A fitted model's guesses for possibly hypothetical materials (not calculations)

compound & method & remark & estimated Tauc gap [eV] \\
\hline
amorphous arsenic-selenium-sulfur (18 at.% As, 59 at.% Se and 23 at.% S) & ML-r2SCAN with HSE06's shift & a learned potential made the glass; this method failed a lab check & 1.65 \\
a-Sr₂₈.₈Y₁₃.₇B₃.₂O₅₄.₂ & ML-r2SCAN with HSE06's shift & a learned potential made the glass; this method failed a lab check & 4.32 \\
a-Zr₂₆.₁Y₁₁.₇O₄₇.₃N₁₄.₉ & ML-r2SCAN with HSE06's shift & a learned potential made the glass; this method failed a lab check & 3.55 \\
a-NbTe₄ & ML-r2SCAN with HSE06's shift & a learned potential made the glass; this method failed a lab check & 0.85 \\
amorphous Ge29Si4Se50Te17 & ML-r2SCAN with HSE06's shift & a learned potential made the glass; this method failed a lab check & 1.12 \\
a-(Ba₀.₆₈Mg₀.₃₂)O & ML-r2SCAN with HSE06's shift & a learned potential made the glass; this method failed a lab check & 3.82 \\
amorphous Al49Ni33La18 oxide & ML-r2SCAN with HSE06's shift & a learned potential made the glass; this method failed a lab check & 4.73 \\
a-Al₁₉.₈Na₁₂.₃Si₈.₄Mg₃.₅O₅₆ & ML-r2SCAN with HSE06's shift & a learned potential made the glass; this method failed a lab check & 5.36 \\
amorphous Fe78Lu12Ti10 oxide & ML-r2SCAN with HSE06's shift & a learned potential made the glass; this method failed a lab check & 3.94 \\
a-Hf₁₉.₅Al₈.₁La₄.₂Zr₃.₅O₆₄.₆ & ML-r2SCAN with HSE06's shift & a learned potential made the glass; this method failed a lab check & 5.52 \\
amorphous La63Bi37 oxide & ML-r2SCAN with HSE06's shift & a learned potential made the glass; this method failed a lab check & 3.37 \\
amorphous Ta91Ni9 oxynitride with 50% N & ML-r2SCAN with HSE06's shift & a learned potential made the glass; this method failed a lab check & 3.14 \\